Estimated by a model fitted to DFT

P63/mcm Ti5Si3(10-10) on Im-3m Nb(110) by ML-predicted r2SCAN+rVV10 → work of separation 4.23 J/m²
hcp Tl(10-11)/tetragonal VNi3(101) interface by ML-predicted r2SCAN+rVV10 → work of separation 2.65 J/m²
A15 Nb3Au(100)/hexagonal Ti2InN(0001) interface by ML-predicted r2SCAN+rVV10 → work of separation 4.6 J/m²
tetragonal TiSb2(112)/α-Mg3Sb2(01-11) interface by ML-predicted r2SCAN+rVV10 (remark: this method failed a lab check: work of separation) → work of separation 0.78 J/m²
Ru(0001) on Al-ended V2AlC(0001) (211 MAX structure) by ML-predicted r2SCAN+rVV10 (remark: this method has passed no lab check, and failed one on pairs that react) → work of separation 4.79 J/m²
hexagonal CuS(0001)/orthorhombic PbCl2(001) interface by ML-predicted r2SCAN+rVV10 (remark: this method failed a lab check: work of separation) → work of separation 0.43 J/m²
pyrochlore Bi2Ir2O7(100)/pyrochlore La2Sn2O7(100) interface by ML-predicted r2SCAN+rVV10 (remark: this method failed a lab check: work of separation) → work of separation 3.16 J/m²
hexagonal Ti3Se4(10-10)/orthorhombic PtO2(010) interface by ML-predicted r2SCAN+rVV10 (remark: this method failed a lab check: work of separation) → work of separation 2.6 J/m²
tetragonal Nb5Te4(110)/tetragonal Bi2O2Te(112) interface by ML-predicted r2SCAN+rVV10 (remark: this method failed a lab check: work of separation) → work of separation 0.74 J/m²
Fd-3m NdMg2(111) on I41/a CaMoO4(101) by ML-predicted r2SCAN+rVV10 (remark: this method failed a lab check: work of separation) → work of separation 1.33 J/m²
rhombohedral PtTe(0001)/α-Ti2Se(010) interface by ML-predicted r2SCAN+rVV10 → work of separation 1.64 J/m²
rhombohedral CuAlO2(01-12)/tetragonal HfO2(001) interface by ML-predicted r2SCAN+rVV10 → work of separation 0.96 J/m²